Approximate values: calculated results with some random noise added.

For a V<sub>O</sub>-Al<sub>La</sub> pair in hexagonal lanthanum oxide (P-3m1), the binding energy E<sub>b</sub> for neutral defects (positive if bound) expected from approximate HSE06 is about 0.09 eV.
Turning to diffusion of interstitial Ni in disilicon dinitride oxide (Cmc2<sub>1</sub>, orthorhombic, +1 charge state, unpaired electrons: 1), the approximate HSE06 migration barrier along [0 0 1] amounts to about 0.07 eV.
For a system consisting of a Gd<sub>3</sub>NbO<sub>7</sub>(010) (Cmcm)/KPrO<sub>2</sub>(10-14) (R-3m) heterostructure (remark: 4f levels left out), the approximate r2SCAN+rVV10 with HSE06 band edges CBO (Gd<sub>3</sub>NbO<sub>7</sub> − KPrO<sub>2</sub>) is about -1.03 eV.
Approximate HSE06 (+/0) level relative to the valence band maximum for a V<sub>O</sub>-Sc<sub>Zr</sub> pair in monoclinic zirconia (P2<sub>1</sub>/c): about 4.02 eV.
